Output of a DFT surrogate for real and hypothetical materials (not calculations):

crystal  space group  system  theory  remark  result
arsenic (As)  R-3m  dilute Al impurity  ML-r²SCAN+rVV10  -  heat of solution with respect to the pure elemental solute 0.10 eV
crystalline Ni$_{3}$Rh/a-ZrO$_{2}$ interface  -  -  ML-r2SCAN  a learned potential made the glass  work per unit area to separate the interface without relaxation 1.53 J m-2
NiGa$_{2}$Sb$_{3}$  P4/mmm  -  ML-r²SCAN+rVV10  -  bulk elastic modulus 70 GPa
ZrS$_{2}$Si$_{2}$(0 0 1) surface  I4/mmm  -  ML-r2SCAN  -  γ$_{surf}$ 0.18 J m-2
ScSn3Bi5  P-6m2  -  ML-PBEsol with spin–orbit coupling  -  ρ(300 K) 60 uOhm cm
monolayer HfS2 on As(01-12)  -  -  ML-r²SCAN+rVV10 with HSE06 band edges  this method failed a lab check  E$_{c}$ − E$_{F}$ at the interface 0.25 eV
Li$_{2}$WS$_{4}$ bilayer  -  -  ML-r²SCAN+rVV10  this method failed a lab check  work of adhesion 0.179 J m-2
Ba$_{2}$AuBi$_{5}$  I4mm  -  ML-r2SCAN  -  α$_{V}$/3 at 300 K 20.6 ppm/°C
cubic Na$_{2}$S(111)/cubic Ge(110) junction  -  -  ML-r²SCAN+rVV10  this method failed a lab check  interfacial work of separation 0.28 J m-2
Zn$_{2}$Sn$_{3}$O$_{8}$  P6$_{3}$mc  -  ML-r2SCAN  -  E$_{form}$ -1.72 eV per atom
Gd$_{15}$Ti$_{10}$Ga$_{12}$Co$_{3}$Pd$_{2}$(1 1 0) surface  I4/m  -  ML-r²SCAN+rVV10  -  workfunction 3.14 eV
LaBeThN$_{3}$  P2$_{1}$/m  -  ML-HSE06  -  high-frequency dielectric constant ε$_{∞}$ 7.06